Estimates, from a fitted model

# ML-estimated nanoindentation hardness [gigapascals]; ML-estimated bulk modulus B [GPa]; ML-estimated Debye temperature Θ_D [K]
XeCl2 = 0.60, 7.7, 117
Ba9Fe2Mg3S29Ta6 = 3.24, 60, 258
TaCo2B2.25N0.75 = 16.1, 297, 516
Li4Si24 = 8.1, 87, 581
Hf0.11Mo0.89 = 4.89, 238, 405
Ta2PtO7 = 10.8, 222, 422
NdNTi = 7.7, 114, 347
Tb2CuO4 = 8.2, 147, 388